nickel monosilicide (001)/SrSi6N8(110) Schottky contact by ML-r2SCAN+rVV10 with HSE06 band edges (remark: this method failed a lab check) => p-type barrier height 2.39 eV
ZnK2NaS2 (space group P-1, no. 2) by ML-r2SCAN+rVV10 shifted to the HSE06 gap => index of refraction n for 589 nm light 2.11